Estimated by a model fitted to DFT

TiH2(112) grown on K3OI(100) by ML-r²SCAN+rVV10 (remark: this method failed a lab check: work of separation) -> work of separation 1.87 J/m^2
Sc4C3(110) grown on KI(110) by ML-r²SCAN+rVV10 -> work of separation 0.77 J/m^2
WC(10-10) grown on TaP(101) by ML-r²SCAN+rVV10 -> work of separation 3.54 J/m^2
cubic NbN(100) grown on hexagonal BN(0001) by ML-r²SCAN+rVV10 (remark: this method failed a lab check: work of separation) -> work of separation 0.42 J/m^2
Ba2In2O5(100) grown on ZnGa2O4(100) by ML-r²SCAN+rVV10 -> work of separation 3.51 J/m^2
La2SiO5(100) (X1 oxyorthosilicate structure) covered by Ag(111) by ML-r²SCAN+rVV10 (remark: this method failed a lab check: a work of adhesion's change between two substrates) -> work of separation 0.75 J/m^2
ZrSiS(001) grown on HfB12(100) by ML-r²SCAN+rVV10 -> work of separation 1.56 J/m^2
R-3 ZnSnF6(01-12) on Fm-3m K2Te(111) by ML-r²SCAN+rVV10 -> work of separation 0.36 J/m^2